Compound; Method; Remark; Φ_m,eff [eV]
film of crystalline MoNbN₂ on amorphous ZrO₂; ML-r2SCAN; "a learned potential made the glass; this method failed a lab check"; 3.7